These calculated values have been blurred a little, so none is exact.

[approximate r²SCAN with HSE06 band edges] The p-type barrier height for GaPt on amorphous Al2O3 (remark: a learned potential made the glass; doubtful) is about 4.5 eV.
Here the p-type barrier height for Fm-3m TiN(100) on R-3m RbSmO2(0001) (remark: this method failed a lab check: a barrier's change between two metals on one substrate; 4f levels left out) is given by approximate r²SCAN+rVV10 with HSE06 band edges as 0.56 eV.
With exchange and correlation described by approximate r²SCAN+rVV10 with HSE06 band edges, the p-type barrier height for monolayer SnS2 in contact with Y (10-10) (remark: the sheet didn't stay whole; this method failed a lab check: a barrier's change between two contacts, against spectra) is 2.06 eV.
Our approximate r²SCAN+rVV10 with HSE06 band edges estimate of the p-type barrier height for the IrO2 (110)/SnSb2Te4 (0001) interface (remark: this method failed a lab check: a barrier's change between two metals on one substrate) is about 0.0 eV.
For the p-type barrier height for Si (100) contacted by Gd3Si5, with segregated P (remark: this method failed its lab check; 4f levels left out), the approximate r²SCAN with HSE06 band edges value is about 1.16 eV.
Approximate r²SCAN with HSE06 band edges puts the p-type barrier height for ZnTe (110) contacted by ScIr2 (remark: this method failed its lab check) at about 1.57 eV.
